# A fitted model's guesses for materials that may not exist

[ML-r2SCAN+U and HSE06] Mn4Si2Sn2S9O3 [P1]: static dielectric constant κ = 10.7
[ML-r2SCAN and r2SCAN+rVV10] LaAlSi₂S₆ [#146]: static dielectric constant κ = 10.7
[ML-r2SCAN and r2SCAN+rVV10] ZnIn₂Se₄ [#160]: static dielectric constant κ = 14.0
[ML-r2SCAN meta-GGA] HfTiO₄ [#29]: static dielectric constant κ = 36.6
[ML-r2SCAN meta-GGA] Hf4In2NiW2O18 [Pmm2]: static dielectric constant κ = 41.1
[ML-r2SCAN meta-GGA] BiTaO₄ [#88]: static dielectric constant κ = 59.4
[ML-r2SCAN meta-GGA] Ag3(TeO4)F [C2/c]: static dielectric constant κ = 11.6
[ML-r2SCAN meta-GGA] Ca5Np2Au3S5Cl5 [P21212]: static dielectric constant κ = 12.8
[ML-r2SCAN+rVV10 and HSE06] Sb2MoPbO6 [Pmma]: static dielectric constant κ = 29.5
[ML-HSE06 hybrid DFT] Tb₂GeSe₄ [#4]: static dielectric constant κ = 21.4
[ML-r2SCAN and r2SCAN+rVV10] BaTiSe₃ [#62]: static dielectric constant κ = 62.9
[ML-r2SCAN meta-GGA] NaZn(BH4)3 [R3]: static dielectric constant κ = 4.89
[ML-r2SCAN meta-GGA] Gd₂MgPtO₆ [#5]: static dielectric constant κ = 14.6
[ML-PBEsol+U] spinel MgCo₂O₄: static dielectric constant κ = 8.9
[ML-r2SCAN+U and HSE06] Sm₂Co(SeO₄)₂(MoO₃)₂ [#2]: static dielectric constant κ = 10.2
[ML-r2SCAN+U and HSE06] MgHf(TeO₄)₃ [#161]: static dielectric constant κ = 10.6
[ML-r2SCAN+U and HSE06] CaMnF₅ [#15]: static dielectric constant κ = 5.98
[ML-r2SCAN and r2SCAN+rVV10] SrYBS₄ [#11]: static dielectric constant κ = 14.1
[ML-r2SCAN meta-GGA] MgSc₆SiO₁₂ [#148]: static dielectric constant κ = 14.5
[ML-r2SCAN+U and HSE06] K2MnNb6Cl18 [R-3]: static dielectric constant κ = 8.9
[ML-r2SCAN0] YHfBr₇ [#4]: static dielectric constant κ = 6.10
[ML-r2SCAN meta-GGA] CuBe₃GaO₅ [#160]: static dielectric constant κ = 8.6
[ML-r2SCAN meta-GGA] K₃SbS₃ [#198]: static dielectric constant κ = 8.0
[ML-r2SCAN meta-GGA] RbGdY₂Tl₄S₇ [#14]: static dielectric constant κ = 21.5
[ML-r2SCAN+rVV10 and HSE06] K₂SrThSe₄ [#10]: static dielectric constant κ = 10.7
[ML-r2SCAN meta-GGA] GdV₃O₆ [#62]: static dielectric constant κ = 17.7
[ML-r2SCAN+U and HSE06] Fe₂As₂O₇ [#2]: static dielectric constant κ = 10.2
[ML-r2SCAN meta-GGA] Sc₂InPuO₈ [#65]: static dielectric constant κ = 21.8
[ML-r2SCAN meta-GGA] Cs₃Rb₂Au₅ [#166]: static dielectric constant κ = 8.6
[ML-r2SCAN and r2SCAN+rVV10] SrZrNb₂Tl₆Se₁₁ [#15]: static dielectric constant κ = 21.2
[ML-r2SCAN meta-GGA] La₃YTi₈O₂₂ [#44]: static dielectric constant κ = 60.1
[ML-r2SCAN and r2SCAN+rVV10] BaGdAgS₃ [#63]: static dielectric constant κ = 15.3